Surrogate-model predictions for possibly hypothetical materials:

We ran ML-rev-vdW-DF2 on Ta<sub>7</sub>S(001) surface [P4/nmm, tetragonal] and found that its work function Φ is 4.23 eV.